Surrogate-model predictions

Within ML-r2SCAN+rVV10, the interface between Ba(110) and TaB(101) (CrB type) (remark: this method has passed no lab check, and failed one on pairs that react) is found to have a reversible work per unit area to separate the interface into two free surfaces of 1.75 J m-2.

an orthorhombic Pd3Te2(021)/orthorhombic Ru5Si3(100) stack was studied in ML-r2SCAN+rVV10, where its work per unit area to separate the interface into two free surfaces equals 2.94 J m-2.

a rhombohedral Ti2O3(11-20)/orthorhombic ScSi(010) stack was studied in ML-r2SCAN+rVV10, where its work per unit area to separate the interface into two free surfaces equals 1.52 J m-2.

Within ML-r2SCAN+rVV10, a tetragonal TlInTe2(110)/pyrochlore Gd2Ti2O7(110) stack is found to have a work per unit area to separate the interface into two free surfaces of 0.36 J m-2.

Sr(001) on Li3PO4(010) (lithiophosphate structure) was studied in ML-r2SCAN+rVV10 (remark: this method failed a lab check: a work of adhesion's change between two substrates), where its reversible work per unit area to separate the interface into two free surfaces equals 0.4 J m-2.

a L10 NbIr(110)/hexagonal Ti(10-11) stack was studied in ML-r2SCAN+rVV10, where its work per unit area to separate the interface into two free surfaces equals 5.38 J m-2.

Within ML-r2SCAN+rVV10, an orthorhombic SrSn(001)/fcc Cu(110) stack is found to have a work per unit area to separate the interface into two free surfaces of 1.76 J m-2.

I4/mmm Pt2Si(100) on P4/mmm CuAu(001) was studied in ML-r2SCAN+rVV10, where its work per unit area to separate the interface into two free surfaces equals 3.45 J m-2.

Within ML-r2SCAN+rVV10, a B27-TiB(001)/cubic LuPd(100) stack is found to have a work per unit area to separate the interface into two free surfaces of 3.8 J m-2.

a cubic TiIr3(100)/cubic Mo3Ge(100) stack was studied in ML-r2SCAN+rVV10, where its work per unit area to separate the interface into two free surfaces equals 4.94 J m-2.

Within ML-r2SCAN+rVV10, a fcc Pd(111)/trigonal TiTe2(0001) stack is found to have a work per unit area to separate the interface into two free surfaces of 1.69 J m-2.

a hexagonal PdTe(10-10)/hcp Lu(10-10) stack was studied in ML-r2SCAN+rVV10, where its work per unit area to separate the interface into two free surfaces equals 3.13 J m-2.